Estimates, from a fitted model

Columns: ML-estimated heat of formation [eV/atom]; ML-estimated heat conductivity [W/(m K)]; ML-estimated mean atomic volume [Å³]
CsSb3 is -0.27 0.89 43.1
YNi2Ga2 is -0.60 25.6 16.31
LiBaN (Pnma) is -0.57 1.90 19.76
K2Eu3PdClO6 is -2.6 2.51 16.64
YAl2SiF13 is -3.9 3.30 12.19
Mg8ScRh2 is -0.30 27.2 19.83
Hg3PbBr7 is -0.67 0.305 31.9
Ti10Mo is -0.02 11.6 17.28
KZn6AuS5Cl6 is -1.1 0.96 23.4
TbIO (R-3m) is -3.0 2.87 23.8
MnSiNi2 is -0.44 27.5 11.65
Sr3Ti4O11 is -3.4 5.3 11.93
Cd2B2MoO8 is -2.1 2.36 11.53
YAg2 (Imma) is -0.28 49.5 21.2
Nd3Ir is -0.48 1.81 28.4
YSi2H6I2Cl3 is -0.77 1.29 22.2
Cs6PBr2N3 is -0.9 0.61 35.6
Rb1.8Na0.2O is -1.2 0.93 24.2
MgNi3 is -0.16 36.3 12.44
BaNa2Se2 is -1.7 2.58 29.4
ordered Si0.25Sn0.75 is 0.02 9.7 29.6
Nb5O6 is -2.3 9.3 11.84
Cr11Co is 0.07 11.7 11.95
ZrZn11 is -0.20 31.9 15.28